Ga11Ti5 (space group P4mm) / ML-r²SCAN / interband contribution to ε_2 at 0.75 eV 34